Values estimated by a neural network for known or invented materials (not calculations):

ML-r2SCAN predicts that monoclinic Ga3 Rb2 (space group C2) has an ion-clamped dielectric constant (r²SCAN) of 15.5. ML-r2SCAN with HSE06 band edges gives Sb vacancy in Fe2ScSbS5 (space group P21) (in the growth that favours it most) (remark: further charges may be stable) a defect formation energy at mid-gap of 0.77 eV. ML-r2SCAN+rVV10 gives cubic Au1 Cl3 La3 (space group I4132) a predicted energy gap of 0.00 eV. ML-r2SCAN predicts that a crystalline TaZrC2 gate electrode on amorphous ZrO2 (remark: a learned potential made the glass) has a work of adhesion W_ad for rigid separation of 2.06 J/m2. ML-r2SCAN+rVV10 with HSE06 band edges predicts that H at an interstitial site (H_i) in monoclinic As2 S3 (space group P21/c) (growth conditions giving the lowest defect formation energy) (remark: further charges may be stable) has a defect formation energy at mid-gap of 1.37 eV. ML-r2SCAN gives monoclinic In1 Mo2 Na1 O8 (space group P2/c) a hole effective mass m_h* of 4.3 m_0. ML-PBE0 predicts that orthorhombic Ga1 Lu1 O3 (space group Pnma) (remark: without LO-TO splitting) has a highest phonon wavenumber at q = 0 (without LO–TO splitting) of 683 cm^-1. ML-r2SCAN+U predicts that triclinic Fe2 Ni11 O14 (space group P-1) has a shear modulus μ of 101 GPa. ML-PBEsol+U, on the structure from r2SCAN+U gives monoclinic In2 Mo1 O5 (space group Cc) a high-frequency dielectric constant of 7.14. ML-r2SCAN predicts that orthorhombic C3 Cr1 Mo3 (space group Amm2) has a plasma frequency of 3.30 eV. ML-r2SCAN gives Mg3GaN3 (space group R-3) (at 300 K) an isotopically pure lattice thermal conductivity of 6.6 W/mK. ML-r2SCAN predicts that a neutral O vacancy defect (Vac_O) in monoclinic Al1 Na2 O4 Pd1 (space group C2/m) (O-rich regime) has a ΔE_f of 2.73 eV. ML-r2SCAN predicts that the (101) surface of Cs3KTh2F12 (space group P1) (from the bulk band edges) has an ionisation energy of 7.76 eV. ML-RPBE predicts that the (120) face of tetragonal Al4 Ce1 Pt5 Sr1 (space group P4/m) has a DFT (RPBE) adsorption energy for C* of 2.67 eV. ML-r2SCAN gives Y–Hf–O–N glass (38.1 at.% Y, 3.3 at.% Hf, 48 at.% O and 10.5 at.% N) (remark: a learned potential made the glass) a low-frequency dielectric constant of 19.9. ML-r2SCAN gives orthorhombic O4 Pt1 Sr1 Zn1 (space group Imma) a high-frequency dielectric constant of 5.00.